# Output of a DFT surrogate for known or invented materials (not simulated directly)

Q: What does ML-r2SCAN give for PdCdF6 in P-31c, trigonal (calculated at 300 K)?
A: The kL (no isotope scattering) is 2.63 W/m·K.

Q: What does ML-LDA give for an IrB2H(0 0 1) slab in P2/c, monoclinic?
A: The E_surf is 0.63 J/m^2.

Q: What does ML-r2SCANh give for Mg2AlGe2P5 in C2221?
A: The ion-clamped dielectric constant is 7.76.

Q: What does ML-r2SCAN give for the (10-11) surface of SrLaNi8B2 in P6/mmm?
A: The electron work function is 3.31 eV.

Q: What does ML-r2SCAN give for CeZrCN4 in R3?
A: The average linear thermal expansivity at T = 300 K is 6.8 ×10⁻⁶ K⁻¹.

Task: estimate the ML-r2SCAN result for a dilute Bi solute in W in Pm-3n.
Answer: solution energy relative to the elemental solute 3.85 eV

Task: estimate the ML-r2SCAN with HSE06's shift result for amorphous arsenic-antimony-tellurium-selenium (30 at.% As, 21 at.% Sb, 33 at.% Te and 16 at.% Se) (remark: a learned potential made the glass; this method failed a lab check).
Answer: estimated Tauc gap energy ET 0.79 eV

Q: What does ML-r2SCAN with hybrid band edges give for a film of amorphous Y0.5Zr0.5O1.5N0.17 on GaN (remark: a learned potential made the glass; this method failed a lab check)?
A: The conduction band offset Ec(insulator) − Ec(semiconductor) is 1.29 eV.

Q: What does ML-r2SCAN give for a La4Ir2Sn5(0 0 1) slab in Amm2, orthorhombic?
A: The hydrogen adsorption energy calculated with the r²SCAN functional is -0.39 eV.

Task: estimate the ML-r2SCAN result for a-Si14.5Ta12.1Zn7.1O66.3 (remark: a learned potential made the glass).
Answer: εs 9.3

Q: What does ML-r2SCAN+rVV10 give for the PbSe (110) (Fm-3m)/Pd (110) (Fm-3m) interface, coincidence cell 2 (remark: this method failed a lab check)?
A: The work of separation is 2.50 J/m^2.

Task: estimate the ML-r2SCAN result for La32PN31 in Pm-3m, cubic.
Answer: estimated Eg 0.20 eV

Task: estimate the ML-r2SCAN+rVV10 result for an In2GeSe(1 1 0) slab in I-42d, tetragonal.
Answer: valence band maximum below the vacuum level 4.97 eV

Q: What does ML-r2SCAN+rVV10 give for Sn4BiTe5 in I4/mmm, tetragonal?
A: The formation energy is -0.22 eV per atom.

Task: estimate the ML-r2SCAN result for a-Al27.5Mg7.7Ge3.6Si1.6O59.5 (remark: a learned potential made the glass).
Answer: εs 8.6

Task: estimate the ML-r2SCAN result for a LiBi12RhPb3S23(10-11) slab in P3m1, trigonal (from the bulk band edges).
Answer: valence band maximum below the vacuum level 5.19 eV

Q: What does ML-HSE06 give for ZnCdAg2As2S8 in R-3, rhombohedral?
A: The formation energy is -0.30 eV per atom.

Q: What does ML-r2SCAN give for a-Si16Ti12.7Ta3.9O67.3 (remark: a learned potential made the glass)?
A: The εs is 9.4.

Q: What does ML-r2SCAN+rVV10 give for aluminum-silver-silicon amorphous alloy (75 at.% Al, 16 at.% Ag and 9 at.% Si) (remark: a learned potential made the glass)?
A: The Young's modulus of elasticity is 84 GPa.

Task: estimate the ML-r2SCAN result for a V10O13(0 1 0) slab in C2/m, monoclinic.
Answer: E_surf 1.52 J/m^2

Q: What does ML-r2SCAN give for Ca6Ta5TiMo2N14 in P2/m?
A: The bulk elastic modulus is 230 GPa.

Q: What does ML-PBEsol give for a Hf6Sc2GeC3N8(2 1 -1) slab in P-1, triclinic?
A: The electron work function is 3.64 eV.

Q: What does ML-r2SCAN+rVV10 give for the TaC (100)/monolayer PbI2 junction?
A: The unrelaxed work of separation W_sep is 0.36 J/m^2.

Task: estimate the ML model of a dielectric-dependent hybrid + spin-orbit coupling result for a NaSbO3/BaxSr1−xTiO3 (x = 0.5) heterostructure on a (001) CaTiO3 substrate (remark: this method failed a lab check).
Answer: conduction band offset Ec(second layer) − Ec(first layer) 0.77 eV